Surrogate-model predictions

- monoclinic HfO₂ (P2₁/c), substitutional F on the O site paired with an interstitial vanadium atom: estimated HSE06 hybrid DFT Eb for F_O⁺¹ + vanadiumᵢ⁰ → (F_O-vanadiumᵢ)⁺¹ (isolated defects minus complex) 0.09 eV
- HfZrO4 (Pc), nearest-neighbour configuration of Sb occupying one Hf site and the C-on-O substitution, an ordered alloy: ML-HSE06 complex binding energy, C_O(+6) + Sb_Hf(+1) → C_O–Sb_Hf(+7) -0.92 eV
- α-Al2O3, complex of substitutional Se on the O site and vanadium at an interstitial site: ML-estimated HSE06 binding energy for neutral pair from neutral constituents (energy cost of separating the pair) 0.55 eV
- zinc-blende GaAs, one Ta atom in place of a host Ga atom as a nearest neighbour of Ga substituting for As: ML-predicted HSE06 charge-conserving binding energy for Ga_As(-1) + Ta_Ga(+1) → Ga_As–Ta_Ga(0) 1.66 eV
- zinc-blende ZnS (F-43m), Sn on Zn's site next to interstitial O: ML-predicted HSE06 binding energy (positive if they attract) (Fermi level at the valence band's top) 0.07 eV
- InGaZnO4 (P2/m), vacancy of In next to interstitial vanadium (V, which isn't a vacancy), an ordered alloy: ML-estimated hybrid DFT (HSE06) binding energy E_b (V_In³⁻ + vanadiumᵢ³⁺ -> (V_In-vanadiumᵢ)⁰, positive if bound) 5.26 eV
- beta-Si3N4 (P63/m), complex of Si at a N site and a Ta atom occupying a Si site: ML-HSE06 neutral complex dissociation energy 2.43 eV
- wurtzite AlN (P63mc), Mn_Al-H_i complex: surrogate HSE06 binding energy (positive if they attract) (Fermi level at the valence band's top) -1.01 eV
- 4H-SiC, defect pair of substitutional P on the C site and substitutional vanadium on the C site: estimated HSE binding energy of the complex (positive if bound) for n-type limit, EF = Ec 0.46 eV
- bixbyite In2O3 (Ia-3), Hf replacing an In atom paired with W substituting for In: estimated HSE06 complex binding energy for total charge +3 -0.53 eV
- wurtzite GaN (P63mc), W_Ga-N_i pair: ML-predicted HSE06 binding energy (positive if they attract) (W_Ga(+1) + N_i(0) → W_Ga–N_i(+1)) 1.94 eV
- zinc-blende ZnSe, single N interstitial in the first coordination shell of the Be_i defect: estimated HSE06 energy gain upon Be_i(+2) + N_i(-1) → Be_i–N_i(+1) 1.87 eV
- molybdenite (MoS2) (P63/mmc), Re on Mo's site next to W on Mo's site: surrogate HSE06 binding energy for Re_Mo(0) + W_Mo(0) → Re_Mo–W_Mo(0) -0.17 eV
- C-type Y2O3, substitutional Zr on the Y site in the first coordination shell of the I-on-O substitution: ML-estimated HSE06 defect-pair binding energy for I_O(+3) + Zr_Y(+1) → I_O–Zr_Y(+4) -0.39 eV
- 2H-WS2 (P63/mmc), complex of silicon replacing a tungsten atom and substitutional zinc on the tungsten sublattice: ML-estimated HSE06 binding energy (positive if they attract) (Si_W(-1) + Zn_W(-1) → Si_W–Zn_W(-2)) 0.29 eV
- rutile GeO2, interstitial Ni atom as a nearest neighbour of La on the Ge sublattice: ML-estimated HSE06 binding energy of the pair in charge state 0 0.67 eV